Estimated by a model fitted to DFT

α-Al2O3 (R-3c), N on O's site next to interstitial Fe; ML-estimated HSE; binding energy (positive if they attract) (Fermi level at mid-gap): 1.24 eV
orthorhombic HfO₂ (Pca2₁, #29), Li_Hf–Cᵢ pair; estimated HSE (remark: shallow levels aren't counted); transition level above valence band (-3/-5): 4.58 eV
SiC (P63mc), Ru migration by the vacancy mechanism, 4H, on Si's site, paired with a vacancy of Si, charge +2; ML-estimated r²SCAN; migration barrier: 5.62 eV